These calculated values have been blurred a little, so none is exact

{"formula": "alpha-Al2O3", "sg": "R-3c", "case": "(C_{Al} + O_{i}) complex", "xc": "approximate HSE06", "(2+/1+) charge transition level above the VBM [eV]": 1.09}
{"formula": "monoclinic HfO2", "sg": "P21/c", "case": "La on Hf's site next to W on Hf's site", "xc": "approximate HSE06", "(2+/1+) charge transition level above the VBM [eV]": 0.37}